Surrogate-model predictions

At the estimated r²SCAN+rVV10 level, Fm-3m Cu (100)/Ibam SiSe2 (110) (remark: this method failed a lab check: work of separation) shows a work of separation of 0.59 J/m².
According to estimated r²SCAN+rVV10, Pm-3m RbCaF3 (100)/P63mc BeO (11-20) has a work of separation of 1.15 J/m².